Estimated by a model fitted to DFT

Task: estimate the estimated HSE06 result for Lu on Hf's site next to Mg on Hf's site in monoclinic HfO2 (P21/c).
Answer: binding energy of the complex formed via Lu_Hf(-1) + Mg_Hf(-2) → Lu_Hf–Mg_Hf(-3) -0.33 eV